Estimated by a model fitted to DFT

ML-estimated DFT-HSE06 gives a Ca–Mg defect pair (Ca_Hf–Mg_Hf) in ferroelectric orthorhombic hafnium oxide (remark: shallow levels aren't counted) a transition level above valence band (0/-2) of 1.33 eV.
ML-DFT-HSE06 gives Al on Si's site next to Ca on Si's site in alpha-quartz SiO2 (P3221) (remark: shallow levels aren't counted) a transition level above valence band (-2/-3) of 4.78 eV.